Machine-learning estimates, not calculations

ML-predicted r2SCAN+rVV10 predicts that zinc-blende BeTe(100)/cubic SrTiO3(110) has a work of interfacial separation of 1.43 J/m2.
ML-predicted r2SCAN+rVV10 predicts that cubic YPt3(111)/MAX-phase Ti2AlN(0001) has a work of interfacial separation of 5.2 J/m2.
ML-predicted r2SCAN+rVV10 predicts that P4/mmm FePd(001) on P63/mmc Mg(10-10) has a work of interfacial separation of 2.78 J/m2.
ML-predicted r2SCAN+rVV10 gives hexagonal NbSi2(10-10)/cubic HfN(100) a work of interfacial separation of 2.71 J/m2.
ML-predicted r2SCAN+rVV10 gives fcc Pt(100)/cubic CsCl(100) (remark: this method failed a lab check: work of separation) a work of interfacial separation of 0.82 J/m2.
ML-predicted r2SCAN+rVV10 predicts that orthorhombic TaNi3(010)/hexagonal TaB2(10-11) has a work of interfacial separation of 4.33 J/m2.
ML-predicted r2SCAN+rVV10 predicts that P-3m1 PtTe2(0001) on I4/mmm Ba2ZrO4(001) (remark: this method failed a lab check: work of separation) has a work of interfacial separation of 0.38 J/m2.
ML-predicted r2SCAN+rVV10 predicts that antifluorite Na2O(111)/rhombohedral RbLuS2(0001) has a work of interfacial separation of 0.53 J/m2.
ML-predicted r2SCAN+rVV10 gives cubic LaMg(100)/orthorhombic Ti6Ge5(010) a work of interfacial separation of 2.41 J/m2.
ML-predicted r2SCAN+rVV10 predicts that rhombohedral Ni3C(01-12)/tetragonal Ta2Si(112) has a work of interfacial separation of 5.45 J/m2.
ML-predicted r2SCAN+rVV10 gives cubic Ba2MgWO6(100)/rhombohedral ZrCl2(0001) a work of interfacial separation of 0.34 J/m2.
ML-predicted r2SCAN+rVV10 gives tetragonal CoPt(101)/hcp Os(10-10) a work of interfacial separation of 4.41 J/m2.